| Formula | Space group | System | Method | Remark | Result |
|---|---|---|---|---|---|
| ScIn₂Ag₉Br₆F₁₈ | C2 | - | ML-r²SCAN | - | formation enthalpy -1.7 eV atom⁻¹ |
| SiAs2 | Pbam | Co on As's site | ML-HSE06 | further charges may be stable | acceptor ionization energy (0/−) 0.6 eV |
| Ti3Pd5 on InAlAs2(001) | - | - | ML-r²SCAN | - | interface energy per unit area 0.4 J/m^2 |
| Cs₇Th₄TeO₉ | I4/mmm | (105) facet | ML-r²SCAN | - | work function Φ 2.0 eV |
| Sr₃Zn₄ | Cmcm | - | ML-optB86b-vdW | - | predicted bandgap 0.0 eV |
| Mg₂IrAg₃Si₄ | P4mm | - | ML-r²SCAN | - | ω_p 5.1 eV |
| U2NbVSe2O17 | P2 | - | ML-r²SCAN+rVV10 | - | formation enthalpy -2.1 eV atom⁻¹ |
| HfTiNi₄IrPd | I4mm | - | ML-r²SCAN | - | predicted bandgap 0.0 eV |
| a-Si₀.₆₈Sr₀.₃₂OxNy (N/(N+O) = 0.95) | - | - | ML-r²SCAN | a learned potential made the glass | dielectric constant κ (static) 11 |
| TiFeCoIn | F-43m | (111) surface | ML-r²SCAN | - | work function Φ 4.0 eV |
| perovskite DyNiO₃ | Pnma | - | ML-r²SCAN+U | - | ω_p 2.1 eV |
| MoHf₄BaGe₄ | P4/m | (100) facet | ML-RPBE | - | H adsorption energy (RPBE) -0.8 eV |
| AlTiS₃ | Pcca | - | ML-HSE06+D3 | - | predicted bandgap 1.3 eV |
| Ca₅La₃Rh₃Au₃ | Cm | - | ML-r²SCAN | - | formation enthalpy -0.7 eV atom⁻¹ |
| YNi2Fe10 | P2221 | - | ML-r²SCAN | - | ω_p 3.4 eV |
| Cu₂ScAlO₄ | Pbcn | O vacancy (VO) | ML-DD-RSH-CAM | further charges may be stable | ε(+/0) − E_v 1.7 eV |
| Pt₃Sn(111) on top of TiO2-terminated BaTiO₃(001) | - | - | ML-r²SCAN+rVV10 with HSE06 band edges | - | φ_Bn 0.4 eV |
| stannite-type CuZn₂GaS₄ | - | - | ML-r²SCAN+rVV10 | - | formation enthalpy -0.8 eV atom⁻¹ |
| BaLaFeNbO₆ | I4̄ | - | ML-r²SCAN+U and HSE06 | - | ε_s 38 |
| CdCrWO₆ | Pnma | - | ML-r²SCAN and HSE06 | - | electronic part of the relative permittivity (ε_el) 5.0 |
| CsTl(SO4)2 | P-3 | - | ML-r²SCAN | - | m_e* 1.5 mₑ |
| KCu₂Ga₃O₆ | R3̄m | - | ML-r²SCAN, quasi-harmonic to first order | - | r²SCAN orientation-averaged coefficient of linear thermal expansion at 300 K 9 10⁻⁶/K |
| I in the Pt matrix (T = 550 K) | - | - | ML-r²SCAN | - | ΔG_seg (bulk → GB) -1.0 eV |
| IrTe6I3 | R-3c | - | ML-r²SCAN+rVV10 | - | predicted bandgap 1.1 eV |